Surrogate-model predictions

At the ML-estimated r²SCAN+rVV10 level, Fm-3m Co2MnSi(111) on Fd-3m NdMg2(111) shows a work of separation of 3.2 J/m². According to ML-estimated r²SCAN+rVV10, body-centered cubic Li(100) with a tetragonal NbPd3(001) overlayer has a work of separation of 2.4 J/m².